Surrogate-model predictions

crystal & space group & system & theory & remark & result \\
\hline
α-quartz SiO2 & - & single Sb atom replacing Si immediately neighbouring B at a site normally held by Si & ML-predicted HSE06 & shallow levels aren't counted & +1/0 thermodynamic level (from VBM) 0.82 eV \\
monoclinic HfO2 & - & interstitial H as a nearest neighbour of one Hf atom in an interstitial position & ML-HSE06 & shallow levels aren't counted & ε(0/-1) referenced to the valence band edge 5.13 eV \\
alpha-GaN & - & O_N-Be_i pair & ML-estimated HSE06 & shallow levels aren't counted & transition level for +3/+1 relative to the VBM 2.56 eV \\
HfZrO4 & Pc & substitutional N on the O sublattice paired with an extra, interstitial Fe atom, an ordered alloy & ML-predicted HSE06 & shallow levels aren't counted & 0/-1 ionization level above the VBM 3.91 eV \\
silicon & - & Na atom at an interstitial site next to an extra, interstitial Na atom & ML-estimated HSE06 & shallow levels aren't counted & energy of the +2/0 transition above the valence band top 0.98 eV \\
monoclinic ZrO2 & - & nearest-neighbor pair of interstitial nickel and a nitrogen atom occupying an oxygen site & surrogate HSE06 & shallow levels aren't counted & ε(+6/+5) − E_V 1.09 eV \\
wurtzite BeO & P63mc & Se_O-H_i complex & surrogate HSE06 & shallow levels aren't counted & thermodynamic charge transition level (+1/-1) from the valence band 5.61 eV \\
cubic InP & F-43m & Ti on In's site next to W on In's site & ML-HSE06 & shallow levels aren't counted & energy of the +4/+3 transition above the valence band top 0.02 eV \\
4H-SiC & - & Cl at a C site next to a Ru atom occupying a Si site & ML-estimated HSE06 & shallow levels aren't counted & (+3/+2) level measured from the valence band maximum 0.79 eV \\
β-Si3N4 & - & Li replacing a Si atom paired with P at a Si site & ML-predicted HSE06 & shallow levels aren't counted & location of ε(0/-1) above the valence band edge 1.48 eV \\
sinoite (Si2N2O) & - & substitutional Nb on the Si site with In occupying one Si site as its nearest neighbour & ML-estimated HSE06 & shallow levels aren't counted & +1/0 thermodynamic level (from VBM) 0.38 eV \\
theta-Al2O3 & - & C occupying one Al site next to an extra F atom between lattice sites & estimated HSE06 & shallow levels aren't counted & ε(+1/0) referenced to the valence band edge 1.02 eV \\
hafnon, HfSiO4 & - & Be on Si's site next to Si on O's site & estimated HSE06 & shallow levels aren't counted & transition level above valence band (+2/0) 3.41 eV \\
wurtzite AlN & - & N monovacancy in the first coordination shell of Ba at a site normally held by Al & ML-estimated HSE06 & shallow levels aren't counted & ε(+2/+1) referenced to the valence band edge 1.75 eV \\
crystalline InGaZnO4, with Ga and Zn ordered in rows & - & phosphorus replacing an indium atom next to phosphorus substituting for indium & ML-estimated HSE06 & shallow levels aren't counted & transition level above valence band (+4/+2) 2.22 eV \\
c-BN & - & nearest-neighbor pair of tin on the boron site and arsenic in place of one nitrogen atom & ML-predicted HSE06 & shallow levels aren't counted & +2/+1 thermodynamic level (from VBM) 0.42 eV \\